Compound, Symmetry, Case, Theory, Remark, Result
P3121 Se(10-10) on Fm-3m PbS(100), -, -, ML-r2SCAN+rVV10 with HSE06 band edges, -, valence offset (film less substrate) -0.87 eV
triclinic (AsH4)3CsSn4Cl12, #1, S atom occupying a Cl lattice site, "an ML model of the study of a defect (r2SCAN+rVV10, against HSE06's band edges, with one trapped carrier's self-interaction removed)", further charges may be stable, "defect's formation energy in mid-gap, under the growth that favours it 0.36 eV"
Mg4Zn7O11, P4/mmm, -, ML-r2SCAN, -, mean electron mass 0.28 m_e
orthorhombic Ba2MgAg, #38, -, ML-r2SCAN, -, shear modulus 7.0 GPa
tetragonal Ag2MgGeS4, #82, -, ML-r2SCAN, without LO-TO splitting, top optical phonon 380 cm-1
CuAl/aluminum nitride (10-10) metal-semiconductor junction, -, -, ML-r2SCAN, -, interface energy 1.97 J/m²
orthorhombic SrZnO2 (strontium zinc oxide), #62, "(101)-oriented surface, from the bulk band edges", ML-HSE06, -, ionization energy 5.13 eV
GaAsSb (Sb fraction 0.375)/InGaAs (In fraction 0.125) grown on Al0.75Ga0.25P(001), -, -, ML-HSE06 with spin–orbit coupling, this method failed a lab check, electron barrier from the first layer into the second -0.05 eV
"LaIr5/silicon(100) metal-semiconductor junction, with Pt segregated at the interface", -, -, ML-r2SCAN, -, interface energy -1.66 J/m²
Fm-3m TiN(100) on I-42d MgSiAs2(101), -, -, ML-r2SCAN+rVV10 with HSE06 band edges, this method failed a lab check, electron barrier 0.85 eV
In0.375Ga0.625As0.75P0.25/ZnCdS (Zn fraction 0.375) grown on GaAs(001), -, -, ML-HSE06 with spin–orbit coupling, this method failed a lab check, electron barrier from the first layer into the second -0.11 eV
orthorhombic SrCaZnP2, #36, -, ML-r2SCAN+rVV10, -, mean electron mass 0.36 m_e